Predictions of a model fitted to DFT for known or invented materials (not simulated directly).

With ML-r²SCAN, we obtain for glassy La₀.₃₆Al₀.₃Ta₀.₁₈Ga₀.₁₆O₁.₆₈ (remark: a learned potential made the glass) a predicted bandgap with tail states of 4.1 eV.

With ML-r²SCAN+rVV10, we obtain for Fd-3m ZnGa2O4(110) on Fm-3m MgS(100) (remark: this method failed a lab check) an interfacial work of separation of 1.0 J/m2.

Calculations on an isolated N solute atom in face-centered cubic Au with ML-r²SCAN yield a dissolution energy from the elemental solute of 3.1 eV.

With ML-r²SCAN, quasi-harmonic to first order, we obtain for TiGa8Mo2W (I-4) a mean linear thermal expansion coefficient at 300 K from r2SCAN of 10 ppm/K.

Calculations on an isolated Ge solute atom in bcc Nb with ML-r²SCAN yield a dissolution energy from the elemental solute of -1.0 eV.

Calculations on As1 Fe2 Mn1 O8 (Cmmm) with ML-r²SCAN+U yield a predicted energy gap of 0.0 eV.

With ML-r²SCAN, we obtain for Al2 Mn2 S3 Te1 (C2) a formation energy per atom of -0.9 eV per atom.

Calculations on migration of the Sr vacancy in O5 Si2 Sr1 (Cmce) (ion charge: 2, path: the easiest) with ML-HSE06 on a learned potential's paths yield a barrier height for migration of 2.6 eV.

With ML-r²SCAN, we obtain for K3Ta3Te6(BTe3)2 (P-62m) a low-frequency dielectric constant of 19.

Calculations on Ag2 Au1 K3 O3 (I4/mmm) with ML-r²SCAN yield a low-frequency dielectric constant of 7.

With ML-r²SCAN, we obtain for Ba3SrCd2Te2O12 (R3m) (remark: without LO-TO splitting) a highest-frequency Γ mode without LO–TO splitting of 752 cm^-1.

Calculations on SmTiZr4SiNbO16 (P1) with ML-r²SCAN yield an isotopically pure average lattice thermal conductivity at 300 K (r2SCAN, BTE) of 2.0 W/mK.

Calculations on CsKNaLuAg2F12 (P-1) with ML-r²SCAN+U (remark: without LO-TO splitting) yield a highest-frequency Γ mode without LO–TO splitting of 570 cm^-1.

With ML-r²SCAN with HSE06 band edges, we obtain for As on Ge's site in GeSi7 (P-43m) (in the growth that favours it most) (remark: further charges may be stable) a formation energy (E_F = E_g/2) of 0.2 eV.

With ML-r²SCAN, we obtain for Na in the Ti matrix (T = 700 K) a GB segregation free energy of -0.3 eV.

Calculations on glassy boron titanium oxynitride (Ti/(B+Ti) = 0.48, N/(N+O) = 0.5) with ML-r²SCAN (remark: a learned potential made the glass) yield an ε_s of 17.

Calculations on amorphous Au56Zr44 oxide with ML-r²SCAN+rVV10 (remark: a learned potential made the glass) yield a mass density of 7.4 g/cm³.

With ML-r²SCAN, we obtain for InAg2HoSeS3 (P1) a rigidity modulus of 21 GPa.

With ML-r²SCAN+rVV10, we obtain for Fm-3m Au(110) on Fm-3m NaI(100) (remark: this method failed a lab check) an interfacial work of separation of 0.6 J/m2.

Calculations on AcPtCd (P-62m) with ML-r²SCAN yield a rigidity modulus of 27 GPa.

Calculations on a neutral O-site vacancy in Ba2 Be1 O3 (C2/c) (O-rich) with ML-r²SCAN yield a defect formation enthalpy ΔH_f of 6.4 eV.

Calculations on Ir2 Nb4 Sc3 Ti3 (P4₂/mmc) with ML-r²SCAN yield a predicted energy gap of 0.0 eV.

With ML-r²SCAN, we obtain for CaLa2O4 (Pnma) (remark: without LO-TO splitting) a highest-frequency Γ mode without LO–TO splitting of 575 cm^-1.

With ML-r²SCAN, we obtain for the 4H-SiC (0001)–NiAl interface an interface energy per unit area of 2.1 J/m2.